Estimates, from a fitted model

# ML-estimated bulk modulus [GPa]; ML-estimated Debye temperature [kelvins]
Mn2Gd2O7: 203 526
FeAsRh: 155 292
TaY3Se7: 61 243
GaBS: 84 486
YSH: 92 446
InErO3 (space group Pnma): 169 412
CaK6B2F14: 32.3 313
CuZn6SiTe3O18: 128 443
Cu1.81Ni0.19O (space group Pn-3m): 119 197
NdFeAsO0.72F0.28 (space group P4/nmm): 95 307
SrZnAsF (space group P4/nmm): 62 324
AgCrSi2O6: 138 539
PtFeO2: 222 390
DyGa0.06Fe0.94O3: 189 481
Fe3Lu5La2O15: 167 413
Zn6Yb: 77 317
HfSiS4: 49.8 290
Fe4EuCs10As7: 18.3 131
Al0.7Fe0.3O2H: 131 733
Al0.8Co6.17Mg0.15Nb0.88: 191 417
Au2HgC4N4: 16.8 151
Ga2Ba3As4: 40.6 225
Cr3N: 225 592
PdSmAs2: 98 264
TlPS2: 18.5 155
La5P9O30: 77 421
Ca1.4Y0.0575Cl1.6: 33.7 299
FeZn: 119 372
CuMgSi2O6: 110 609
MgCl2O6: 21.3 315
Mg2SiS4: 60 420
TaSe: 84 239